| formula | symmetry | system | functional | remark | result |
|---|---|---|---|---|---|
| AlLu3O6 | R-3 | gallium interstitial (Ga(i)) | an ML model of the study of a defect (r²SCAN, against HSE06's band edges) | further charges may be stable | E_form (mid-gap Fermi level, growth conditions favoring the defect) 3.5 eV |
| BiSr2SbO6 | R3 | - | ML-PBEsol+U | without LO-TO splitting | top zone-centre optical mode 657 1/cm |